Surrogate-model predictions

sapphire (Al₂O₃), magnesium-magnesium pair (MgAl–MgAl) | surrogate HSE06 hybrid DFT | binding energy (positive if they attract) (Mg_Al(0) + Mg_Al(+1) → Mg_Al–Mg_Al(+1)): 0.51 eV
β-Ga₂O₃ (C2/m, No. 12), defect pair of an iron dopant on a gallium site and the vanadium interstitial | ML-estimated HSE06 hybrid DFT | binding energy (positive if they attract) (between neutral defects): 1.08 eV